README: all listed values are machine-learned estimates of what the stated method would give and should not be cited as calculations or measurements. Some random noise has been added.

For O at an interstitial site and the Co_Hf substitutional defect in adjacent positions in the hafnon, HfSiO4 lattice, we find the ML-estimated HSE06 complex binding energy (sum of the two neutral formation energies minus that of the neutral pair) to be about 1.27 eV.
The ML-estimated HSE06 value of the complex binding energy (sum of the two neutral formation energies minus that of the neutral pair) for a single H atom replacing Se in the first coordination shell of Ge occupying one Mo site in monolayer MoSe2 is 1.3 eV.
[ML-estimated HSE06] The complex binding energy (sum of the two neutral formation energies minus that of the neutral pair) for zinc-blende ZnSe with Sc at an interstitial site sitting right next to Cl on the Se sublattice is 0.5 eV.
For the nearest-neighbour configuration of Zr at an interstitial site and Cu occupying one Zn site in ZnS (F-43m), the defect binding energy (pair and separate parts all uncharged, positive means bound) expected from ML-estimated HSE06 is 4.0 eV.
In this work, the pair binding energy for the nearest-neighbour configuration of the C_i defect and the Ru-on-W substitution in bulk 2H-WSe2 (remark: all defects neutral) at the ML-estimated HSE06 level is 0.6 eV.
In the case of a pair of adjacent defects in CaF2 (Fm-3m) comprising Pt at an interstitial site and one Sr atom in place of a host Ca atom, the association energy (energy released on pairing, with all species neutral) from ML-estimated HSE06 is 0.8 eV.
The pair binding energy that ML-estimated HSE06 assigns to a vacant Y site and the S interstitial side by side in Y2O3 (Ia-3) (remark: all defects neutral) is 5.8 eV.
System: the nearest-neighbour pair of the Zn interstitial and an interstitial W atom in α-Al2O3 (remark: all defects neutral); functional: ML-estimated HSE06; pairwise binding energy: -0.6 eV.
Our ML-estimated HSE06 estimate of the pairwise binding energy for Si2N2O (Cmc21) containing Ta substituting for Si and one B atom in place of a host Si atom as nearest neighbours (remark: all defects neutral) is about 4.9 eV.
In the case of Fe substituting for Sr immediately neighbouring one Ga atom in place of a host Sr atom in tetragonal SrTiO3, the binding energy (cost of moving the two defects far apart, all species neutral) from ML-estimated HSE06 is 0.8 eV.
For the H_i defect directly beside the In_Ga substitutional defect in GaN (P63mc), ML-estimated HSE06 gives the neutral complex binding energy as 0.8 eV.
In ML-estimated HSE06, the pair binding strength (energy by which the neutral pair lies below its separate neutral constituents) associated with the first-neighbour pair formed by Pt at a site normally held by Ti and the Re_Ti substitutional defect in rutile TiO2 is 0.6 eV.
ML-estimated HSE06 puts the binding energy for the first-neighbour pair formed by interstitial Ti and one N atom in place of a host O atom in tetragonal SrTiO3 (remark: all defects neutral) at 3.4 eV.
Result for a pair of adjacent defects in monolayer WS2 comprising a single Sc adatom and one Zn atom adsorbed on the sheet, ML-estimated HSE06 level, neutral-state binding energy: about 1.9 eV.
